Estimated by a model fitted to DFT

With ML-predicted HSE06 hybrid DFT, we obtain for a nickel–nitrogen defect pair (Ni_i–N_i) in baddeleyite-type HfO2 (remark: shallow levels aren't counted) a transition level above valence band (+3/+2) of 1.88 eV.
With estimated HSE06 hybrid DFT, we obtain for a rhenium–copper defect pair (Re_Ga–Cu_Ga) in zinc-blende GaAs in F-43m, #216 (remark: shallow levels aren't counted) a transition level above valence band (+1/0) of 0.06 eV.
Calculations on an oxygen–germanium defect pair (O_P–Ge_In) in zinc-blende InP in F-43m, #216 with ML-HSE06 hybrid DFT yield a binding energy (positive if they attract) (Ge_In(+1) + O_P(0) → Ge_In–O_P(+1)) of 0.32 eV.
With ML-HSE06 hybrid DFT, we obtain for a sodium–beryllium defect pair (Na_Si–Be_Si) in α-quartz SiO2 (remark: shallow levels aren't counted) a transition level above valence band (+1/0) of 1.48 eV.
Calculations on a titanium–molybdenum defect pair (Ti_Si–Mo_Hf) in hafnon (HfSiO4) with ML-predicted HSE06 hybrid DFT (remark: shallow levels aren't counted) yield a transition level above valence band (+2/+1) of 2.53 eV.
With estimated HSE06 hybrid DFT, we obtain for a tungsten–tellurium defect pair (W_Y–Te_O) in C-type Y2O3 a binding energy (positive if they attract) (between neutral defects) of 1.32 eV.
Calculations on vacancy-mediated arsenic diffusion on the aluminum sublattice in wurtzite AlN in P63mc, #186 (-1 charge state) with ML-HSE06 hybrid DFT yield a migration barrier of 3 eV.
With estimated HSE06 hybrid DFT, we obtain for a palladium–oxygen defect pair (Pd_C–O_C) in C in Fd-3m, #227 a binding energy (positive if they attract) (between neutral defects) of 4.65 eV.